We used a machine-learned model to estimate what the named method would give for every value below; these are not calculations or measurements. Some random noise has been added.

For reference, the surrogate HSE06 binding energy (positive if they attract) (between neutral defects) for the Sb–Ti complex (Sb_O–Ti_i) in theta-alumina is 3.66 eV.
Note that the surrogate r2SCAN+rVV10 interfacial work of separation (both surfaces relaxed, impurity retained by the one that binds it more strongly) for the Tl(0001)-on-rock salt-structured ZrC(001) interface carrying oxygen at a dose of 9.9e14 cm^-2 (remark: this method has passed no lab check, and failed one on pairs that react) is 0.66 J/m².
Within the surrogate r2SCAN+rVV10 approximation, the work of separation after relaxation for the Sn(100)/α-MoB-structured WB(110) interface with sulfur at a coverage of 2/3 ML (remark: this method has passed no lab check, and failed one on pairs that react) takes the value about 0.8 J/m².
Estimated binding energy Eb (energy cost of separating the pair) for neutral pair from neutral constituents for the Ni(Al)–Si(O) complex in θ-aluminum(III) oxide (surrogate HSE06): 3.6 eV.
Estimated solute segregation energy (energy with the dopant at its preferred interface site less that with it in the semiconductor) for the gallium-on-Si substitution located at the Si(100)/ScZn boundary (remark: an idealized interface) (surrogate r2SCAN): about -1.4 eV.
Applied to a carbon interstitial defect neighboring a vanadium-for-yttrium substitution in cubic Y$_2$O$_3$, surrogate HSE06 gives the E$_b$ (neutral pair from neutral constituents, positive if bound) as about 4.7 eV.
For a complex of a silver substitutional on copper and an oxygen self-interstitial in cuprite (Cu$_2$O), we find the surrogate HSE06 binding energy for neutral pair from neutral constituents (positive if bound) to be about -0.25 eV.
We consider the Cl–Sn complex (Cl_Si–Sn_Si) in Si, for which the surrogate HSE06 E_bind (positive if bound) for neutral defects is 0.8 eV.
